Predictions of a model fitted to DFT (not first-principles results).

| Crystal | Space group | Case | Theory | Remark | Result |
|---|---|---|---|---|---|
| rhombohedral intermetallic TmAlZn22Ga18 | No. 166 | - | ML-r2SCAN | - | plasma energy 5.24 eV |
| CrB-type TaB (111) on a monoclinic HfO2 (111) substrate | - | - | ML-r2SCAN+rVV10 with HSE06 band edges | this method failed a lab check | electron Schottky barrier 1.67 eV |
| ReB2–O-terminated diamond (100) interface | - | - | ML-r2SCAN | - | interfacial energy -0.83 J m⁻² |
| tetragonal Tm7Al4Co15Si14Ni15 | No. 139 | - | ML-r2SCAN | - | modulus of rigidity (G) 97 GPa |
| tetragonal Sr2Zn3In3Sb3S5 | No. 111 | temperature: 300 | ML-r2SCAN+rVV10 | - | isotropic average of the lattice thermal conductivity tensor at 300 K without isotopic disorder (phonon Boltzmann equation, r2SCAN meta-GGA) 1.68 W/mK |
| amorphous Ba oxide | - | - | ML-r2SCAN+rVV10 | a learned potential made the glass | gravimetric density 5.54 g/cm3 |
| rhombohedral Na4RaSb2 (sodium radium antimonide) | No. 166 | - | ML-HSE06 | - | estimated E_gap 1.24 eV |
| bilayer TaTe3 | - | - | ML-r2SCAN+rVV10 | this method failed a lab check | energy per unit area required to separate the layers 0.404 J m⁻² |
| amorphous BeTiO3 deposited on GaN | - | - | ML-r2SCAN with hybrid band edges | a learned potential made the glass; this method failed a lab check | conduction-edge offset (BeTiO3 relative to GaN) 0.91 eV |
| Mo3Tl on amorphous SiO2 | - | - | ML-r2SCAN | a learned potential made the glass | rigid work of separation 0.32 J m⁻² |
| rhombohedral Cd2TeS | No. 160 | - | ML-r2SCAN and r2SCAN+rVV10 | - | static ε_r 10.3 |
| triclinic Ga4InSb5 (gallium indium antimonide) | No. 2 | Ga-on-In antisite, under the most favorable growth conditions for the defect | ML-r2SCAN+rVV10 with HSE06 band edges | further charges may be stable | defect formation enthalpy with the Fermi energy at midgap -0.06 eV |
| YRh | P63/mmc | (21-31) surface | ML-r2SCAN | - | surface energy σ 1.39 J m⁻² |
| amorphous In-Si-Al-Sn-O (cation ratio In:Si:Al:Sn = 34:25:25:16) | - | - | ML-r2SCAN with HSE06's shift | a learned potential made the glass; this method failed a lab check | estimated E_Tauc 3.40 eV |
| Cmcm ZrSi2(010) on P4/nmm SmSF(001) | - | - | ML-r2SCAN+rVV10 with HSE06 band edges | this method failed a lab check; 4f levels left out | electron Schottky barrier -0.25 eV |
| amorphous Nb-La-B-P-O (cation ratio Nb:La:B:P = 45:31:14:10) | - | - | ML-r2SCAN+rVV10 | a learned potential made the glass | Young's modulus (Y) 67 GPa |